Surrogate-model predictions

ML-predicted HSE06 predicts that a complex of fluorine replacing an oxygen atom and lithium on the silicon site in α-quartz SiO2 has an association energy for F_O(+1) + Li_Si(0) → F_O–Li_Si(+1) of 2.57 eV. ML-estimated HSE06 predicts that a single Si atom replacing As directly beside a single N atom replacing As in cubic BAs has a binding energy associated with N_As(0) + Si_As(-1) → N_As–Si_As(-1) of 0.12 eV.